ML estimates for possibly hypothetical materials.

compound & space group & case & functional & remark & result \\
\hline
Mg2Pb4SO7 & P4/m & - & ML-r2SCAN meta-GGA & - & mean κ$_{lat}$ at 300 K with no phonon–isotope scattering (r2SCAN phonon BTE) 1.41 W/mK \\
Ti$_{4}$C$_{3}$N & #166 & - & ML-r2SCAN meta-GGA & - & incompressibility 271 GPa \\
Os in the Au matrix (T = 650 K) & - & - & ML-r2SCAN meta-GGA & - & grain-boundary segregation free energy ΔG$_{seg}$ -0.10 eV \\
a-Hf-Al-O-N (cation ratio Hf:Al = 69:31, N/(N+O) = 0.55) & - & - & ML-r2SCAN meta-GGA & a learned potential made the glass & static relative permittivity 20.6 \\
SnZr on amorphous Al2O3 & - & - & ML-r2SCAN meta-GGA & a learned potential made the glass; this method failed a lab check & effective workfunction Φ$_{eff}$ 3.98 eV \\
Li3Pd4Bi & I4/mmm & - & ML-r2SCAN meta-GGA & - & ħω_p 5.06 eV \\
K2HfO3 & P63/mcm & - & ML-r2SCAN meta-GGA & without LO-TO splitting & maximum zone-center phonon frequency (no LO-TO splitting) 641 cm⁻¹ \\
CdMg$_{2}$SeS$_{2}$ & #36 & selenium vacancy & ML-DD-RSH-CAM & further charges may be stable & charge-state transition level (0/1-) referenced to the VBM 4.16 eV \\
Zr$_{7}$Ir$_{3}$Sc & #167 & - & ML-r2SCAN meta-GGA & - & incompressibility 136 GPa \\
VSn$_{2}$ deposited on GaAs(100) & - & - & ML-r²SCAN with HSE06 band edges & this method failed a lab check & electron barrier height 0.78 eV \\
V$_{2}$CaO$_{6}$ & #12 & fluorine atom occupying an oxygen lattice site & ML-HSE06 hybrid DFT & further charges may be stable & charge-state transition level (1+/0) referenced to the VBM 2.31 eV \\
a-Si-Mg-Y-O-N (cation ratio Si:Mg:Y = 81:13:6, N/(N+O) = 0.39) & - & - & an ML model of a learned potential & - & density 2.86 g/cm³ \\
amorphous La$_2$O$_3$/Y$_2$O$_3$-doped SiO$_2$ (7.3 mol% La$_2$O$_3$ and 5.6 mol% Y$_2$O$_3$) & - & - & ML-r2SCAN meta-GGA & a learned potential made the glass & energy of formation (E$_{form}$) -3.10 eV per atom \\
Nb$_{2}$GeSe$_{4}$ in bilayer form & - & - & ML-r²SCAN+rVV10 & this method failed a lab check & W$_{sep}$ 0.340 J/m² \\
Sr2MnUO6 & P21/c & - & ML-r²SCAN+U & - & predicted bandgap 1.28 eV \\
Hg$_{3}$Na$_{10}$Sb$_{3}$ & #189 & - & ML-r2SCAN meta-GGA & - & shear modulus 12.9 GPa \\
Cd$_{8}$Te$_{7}$S & #216 & - & ML-DD-r²SCANH with spin-orbit coupling & - & predicted bandgap 1.38 eV \\
W$_{2}$ScLaC$_{3}$ & #155 & - & ML-r2SCAN meta-GGA & - & incompressibility 185 GPa \\
RuAsS & #14 & single As ↔ S site swap, charge: 0 & ML-r2SCAN meta-GGA & - & E$_{f}$ (close antisite pair) 0.39 eV \\
EuBa$_{2}$AsO$_{6}$ & #148 & - & ML-r²SCAN and HSE06 & - & electronic part of the relative permittivity (ε$_{el}$) 4.04 \\
amorphous SiO2/HfO2 with an oxide layer of Te & - & - & ML-r2SCAN meta-GGA & a learned potential made the glass; this method failed a lab check; the HfO2 is largely crystalline & shift in threshold voltage -0.913 V \\
ScMgGaAl & Pmmm & - & ML-r2SCAN meta-GGA & - & incompressibility 76 GPa \\
tetragonal Ni$_{3}$P(100) with a cubic CdSe(110) overlayer & - & - & ML-r²SCAN+rVV10 & this method failed a lab check & ideal work of separation 1.38 J/m² \\
Nd7BeS7F9 & P-3m1 & - & ML-r2SCAN meta-GGA & - & average electron effective mass 0.70 m0 \\
tetragonal K2HoCl4·2H2O & P42/mnm, tetragonal & - & ML-r2SCAN meta-GGA & - & average electron effective mass 0.58 m0 \\
CaZn4Se5 & P1 & - & ML-HSE06 hybrid DFT & - & predicted bandgap 2.52 eV \\
Y2ZnO4 & C2/m & - & ML-HSE06 hybrid DFT & - & predicted bandgap 4.58 eV \\
Ag & Fm-3m & dilute Zr solute & ML-r2SCAN meta-GGA & - & enthalpy of solution from the pure element 0.39 eV \\
LiTe4H7O16 & Cmce & (111) surface, from the bulk band edges & ML-HSE06 hybrid DFT & - & E$_{vac}$ − E$_{VBM}$ 8.46 eV \\
Hf$_{4}$SiN$_{3}$(0001) surface & #194 & - & ML-GGA-PBEsol & - & work function 4.80 eV \\
CaB$_{2}$N(001) surface & #63 & - & ML-r2SCAN meta-GGA & - & specific surface energy 1.26 J/m² \\
a-InSnSiO$_{x}$ (In:Sn:Si = 39:32:29) & - & - & ML-r2SCAN meta-GGA & a learned potential made the glass & static relative permittivity 11.7 \\